Estimates, from a fitted model

# ML-estimated elastic constant C44 [GPa]; ML-estimated atomic volume [Å³]; ML-estimated thermal conductivity [W/mK]; ML-estimated melting point [K]; ML-estimated elastic modulus [gigapascals]
Rb2SBr6: 9.3 31.7 0.65 800 20
K0.06Li0.94F: 45.9 8.96 6.5 1029 100
ZnLiF3: 40.6 10.26 3.65 1024 100
EuB3: 70 12.36 13.4 2377 210
Ca3P2: 29.1 27.0 3.87 1817 64
Fe(BrO4)2: 14.1 15.28 2.38 508 37
Yb0.8Ca0.2B12: 157 8.12 27.5 2334 340
ZnCd: 25.8 18.45 96 591 75
Li9Te3As5: 20.1 20.4 1.60 1117 49
Sr0.9Sm0.1: 9.8 53.3 7.3 967 15
Fm-3m CoCu2Bi: 46.4 15.03 17.0 922 100
Er0.25Y0.75: 25.1 32.2 10.7 1650 63
Cl4NaY: 9.3 26.8 1.39 836 23
Cu3Fe2Si3O12: 65 10.56 4.69 1487 170
K3AlP4O13: 24.1 14.46 1.40 1090 62
Ta0.08P0.92: 22.2 19.26 5.1 1070 80
AgTaSe3: 29.0 21.1 0.86 1332 80
O0.9Au0.1: 8.0 14.55 2.60 345 25
Li0.94Na0.06: 8.1 22.4 62 428 9
SiTiV: 108 14.50 23.9 2216 220
Nb0.82Mo0.18: 29.8 17.51 49.4 2418 120
Si0.64Ge0.36C: 171 10.94 139 2344 420
Ce0.82Sm0.18O1.9 (Fm-3m, cubic): 60 13.59 6.6 2705 210
Mn0.3Co0.7: 120 11.95 51 1609 190
Cd2Sn: 16.2 25.5 37.8 522 43
Ge2CCo2Tm: 65 13.83 11.4 1516 180
Ba2Ca2Mg2Ge3: 31.6 28.0 1.33 1424 65
MoC: 246 10.25 130 2913 546
Pd0.98Rh0.02: 77 14.87 64 1785 130
In4PRh6: 60 16.12 20.2 1485 170
SrMg13In6P6N5: 57 17.14 2.94 1318 130
YIO: 13.3 24.0 3.53 1705 57